Estimates for ideal, clean interfaces

crystal	theory	remark	W_sep [J/m2]
cubic TaN(100) with a hexagonal CuS(0001) overlayer	surrogate r²SCAN+rVV10	-	2.2
Fdd2 Y3Ge5(010) on Pm-3m Ti3InN(100)	surrogate r²SCAN+rVV10	-	2.2
rhombohedral ZnSnF₆(01-12) with a CrSi2-type TaGe₂(0001) overlayer	surrogate r²SCAN+rVV10	this method failed a lab check: work of separation	1
hexagonal Zr₅Si₃(10-10) with a hexagonal Zr₅Ge₃(10-10) overlayer	surrogate r²SCAN+rVV10	-	4.7
monoclinic CuAl(10-1) with a body-centered cubic W(100) overlayer	surrogate r²SCAN+rVV10	-	4.4
cubic Ir(111) with a rhombohedral Bi(01-12) overlayer	surrogate r²SCAN+rVV10	-	2.6
monoclinic TaON(100) with a cubic Cu₃Au(100) overlayer	surrogate r²SCAN+rVV10	this method failed a lab check: work of separation	1.6
monoclinic Cu₆Sn₅(001) with a cubic YIr₂(110) overlayer	surrogate r²SCAN+rVV10	-	3.4
cubic HfW₂(100) with a cubic HfC(100) overlayer	surrogate r²SCAN+rVV10	-	3.8
α-Ti₃AlC₂(0001) with a hexagonal YGa₂(10-11) overlayer	surrogate r²SCAN+rVV10	-	3.3
interface between Ti(0001) and Bi₂O₃(010)	surrogate r²SCAN+rVV10	this method failed a lab check: a work of adhesion's change between two substrates	3.6
half-Heusler ZrCoBi(100) with a tetragonal Mo₂N(001) overlayer	surrogate r²SCAN+rVV10	this method failed a lab check: work of separation	3.1
P-4m2 Ga2AsP(112) [zincblende (110)] on F-43m AlSb(110)	surrogate r²SCAN+rVV10	-	0.8
L12 ThRh₃(100) with a hexagonal YCu₅(10-10) overlayer	surrogate r²SCAN+rVV10	-	4.6
β-BeO₂H₂(101) with a trigonal BaMg₂Sb₂(0001) overlayer	surrogate r²SCAN+rVV10	-	0.7
Pm-3n V3Si(110) on P42/mnm IrO2(100)	surrogate r²SCAN+rVV10	-	7.2
rhombohedral Al₄C₃(0001) with a cubic AgBr(100) overlayer	surrogate r²SCAN+rVV10	-	0.6
interface between Fe(110) and Si-terminated Ti₃SiC₂(0001)	surrogate r²SCAN+rVV10	this method has passed no lab check, and failed one on pairs that react	4.5
tetragonal TiAl₃(001) with a cubic YIr₂(100) overlayer	surrogate r²SCAN+rVV10	-	4.6
Cmcm ZrSi2(010) on P-3m1 MgO2H2(0001)	surrogate r²SCAN+rVV10	this method failed a lab check: work of separation	0.4
orthorhombic Ca₂Si(001) with a cubic NbC(100) overlayer	surrogate r²SCAN+rVV10	this method failed a lab check: work of separation	1.2
Pa-3 PdAs2(110) on R-3m CuAlO2(01-12)	surrogate r²SCAN+rVV10	this method failed a lab check: work of separation	0.8
full-Heusler Co₂MnSn(110) with a 3C-Ag(110) overlayer	surrogate r²SCAN+rVV10	-	2.4
face-centered cubic Au(100) with a monoclinic Ta₂Se₃(10-1) overlayer	surrogate r²SCAN+rVV10	-	0.9